Crystal	Space group	System	Functional	Remark	Result
Cr3Ru on top of ZrO2	-	-	ML-r2SCAN	a learned potential made the glass; this method failed a lab check	eWF 4.17 eV
orthorhombic Mg2(BO3)F	#62	Be_{B}	ML-HSE06	further charges may be stable	trap level E_t − E_v (+1/0) 0.31 eV
In0.25Ga0.75As/In0.3125Ga0.6875As0.8125P0.1875 on AlAs0.875P0.125(001)	-	-	ML-HSE06 with spin–orbit coupling	this method failed a lab check	valence band step from the second layer to the first layer 0.08 eV
ZnSe(001) contacted by Nb3Sn	-	-	ML-r2SCAN	-	interface energy 0.61 J/m2